Machine-learning estimates:

| Compound | Space group | Case | Functional | Remark | Result |
|---|---|---|---|---|---|
| Ti21Fe12Si6B3Rh4 | P3m1 | - | ML-r2SCAN | - | logarithmic volume derivative of the magnetic moment 4.7 |
| BAlP2 | R3m | antisite P on the Al sublattice, in the growth that favours it most | ML-r2SCAN with HSE06 band edges | further charges may be stable | defect formation energy of the +2 charge state for EF at the valence band edge -0.1 eV |
| C6H5BKPt3 | P-1 | - | ML-r2SCAN+rVV10 | - | predicted volumetric deformation potential of the energy gap 1.6 eV |
| KLiZn2Cl6 | C2/c | - | ML-r2SCAN+SOC | - | SOC-corrected r2SCAN band gap 4.8 eV |
| C12H28Cs2CdN12O22 | P-1 | - | ML-r2SCAN+rVV10 shifted to the HSE06 gap | - | long-wavelength birefringence 0.19 |
| Ca2FeSnO6 | Fm-3m | - | ML-r2SCAN+U | - | light transmittance τv of a 10 nm layer 89 % |
| Mg3Rh3Ge2Si | P-62m | - | ML-r2SCAN | - | lowest volume plasmon energy Ep 19 eV |
| zircon-type ZrSiO4 | - | interstitial H | ML-r2SCAN, against HSE06's band edges | - | depth of the deepest CTL from the closest band edge 1.8 eV |
| EuY6Ga13 | R3m | - | ML-r2SCAN | - | dip reflectivity R_dip 52 % |
| ZrTi5Cu6 | Cmmm | - | ML-r2SCAN | - | rms band velocity at the Fermi level 3.2 ×10⁵ m/s |
| SrCuMnF6 | P312 | - | ML-r2SCAN | - | VB1–VB2 splitting in the spin channel of the VBM 0.04 eV |
| Ir16Si15P | Cm | - | ML-r2SCAN | - | rms band velocity at the Fermi level 5.5 ×10⁵ m/s |
| CaMg3Au2 | Cmcm | - | ML-r2SCAN | - | ε2 at 3 eV excluding the intraband (Drude) term 4.5 |
| NiCuBi | P4/nmm | - | ML-r2SCAN | - | specific heat at constant volume at 298 K 0.22 J/(g K) |
| Ge21H21OP | R3 | - | ML-r2SCAN+rVV10 | - | elastic tensor component C12 8 GPa |
| SrPt4Al6 | P-6m2 | - | ML-r2SCAN | - | Fermi-level density of states 0.34 per eV per atom |